* tetragonal ordered InAs<sub>0.2</sub>P<sub>0.8</sub> (space group No. 123): ML-r2SCAN meta-GGA room-temperature resistivity 29.1 μΩ-cm
* tetragonal Ir<sub>8</sub>Si (space group No. 139): ML-DFT (PBEsol) room-temperature resistivity 22.3 μΩ-cm
* tetragonal ScZr<sub>4</sub>C<sub>4</sub> (space group No. 87): ML-r2SCAN meta-GGA room-temperature resistivity 27.2 μΩ-cm
* rhombohedral SrPtZn<sub>2</sub> (space group No. 166): ML-DFT (PBEsol) room-temperature resistivity 15.8 μΩ-cm
* Ba2AlO3 (space group Immm): ML-r2SCAN meta-GGA room-temperature resistivity 44.9 μΩ-cm
* rhombohedral LaMnRh (space group No. 160): ML-r2SCAN meta-GGA room-temperature resistivity 87 μΩ-cm
* NiPt2Ag (space group P4/mmm): ML-r2SCAN meta-GGA room-temperature resistivity 5.3 μΩ-cm
* BaSr2MgTl (space group Cmcm): ML-r2SCAN meta-GGA room-temperature resistivity 93 μΩ-cm
* tetragonal ThPd<sub>2</sub>As<sub>2</sub> (space group No. 139): ML-PBEsol+SOC room-temperature resistivity 50 μΩ-cm
* hexagonal ZnNi<sub>3</sub>Si<sub>2</sub> (space group No. 194): ML-DFT (PBEsol) room-temperature resistivity 10.0 μΩ-cm
* Hf3Nb4V2O3 (space group R-3m): ML-PBEsol+SOC room-temperature resistivity 63 μΩ-cm
* orthorhombic Y<sub>12</sub>Re<sub>6</sub>W<sub>2</sub>C<sub>2</sub>N<sub>15</sub> (space group No. 47): ML-r2SCAN meta-GGA room-temperature resistivity 38.3 μΩ-cm
* Er4MgNi7Sn5 (space group I41/amd): ML-DFT (PBEsol) room-temperature resistivity 49 μΩ-cm
* monoclinic Ti<sub>3</sub>PtGa<sub>3</sub> (space group No. 4): ML-r2SCAN meta-GGA room-temperature resistivity 99 μΩ-cm
* cubic Nb<sub>4</sub>P<sub>2</sub>C (space group No. 227): ML-r2SCAN meta-GGA room-temperature resistivity 59 μΩ-cm
* Si2TaPd3 (space group P-3m1): ML-DFT (PBEsol) room-temperature resistivity 54 μΩ-cm
* cubic Y<sub>12</sub>ZnFe<sub>10</sub>Tc (space group No. 204): ML-r2SCAN meta-GGA room-temperature resistivity 113 μΩ-cm
* orthorhombic Hf<sub>3</sub>Ta<sub>2</sub>VC<sub>2</sub> (space group No. 63): ML-r2SCAN meta-GGA room-temperature resistivity 47 μΩ-cm
* SrIr2Ge2 (space group I4/mmm): ML-r2SCAN meta-GGA room-temperature resistivity 16.7 μΩ-cm
* orthorhombic Y<sub>3</sub>PN (space group No. 63): ML-r2SCAN meta-GGA room-temperature resistivity 61 μΩ-cm
* orthorhombic GdFeGe (space group No. 62): ML-r2SCAN meta-GGA room-temperature resistivity 104 μΩ-cm
* orthorhombic Mg<sub>2</sub>InSb<sub>2</sub> (space group No. 47): ML-r2SCAN meta-GGA room-temperature resistivity 45.4 μΩ-cm
* tetragonal ordered Ti<sub>0.5</sub>Hf<sub>0.5</sub>N (space group No. 141): ML-r2SCAN meta-GGA room-temperature resistivity 22.9 μΩ-cm
* hexagonal ErIrTl (space group No. 186): ML-r2SCAN meta-GGA room-temperature resistivity 52 μΩ-cm